Estimates for ideal, clean interfaces

Within ML-predicted r2SCAN+rVV10, P21/c Pd7Se2(001) on P63/mmc NiSb(10-11) is found to have a work of separation of 2.52 J/m^2.

Within ML-predicted r2SCAN+rVV10, α-Al(100) covered by tetragonal Ta3B2(100) is found to have a work of separation of 4.09 J/m^2.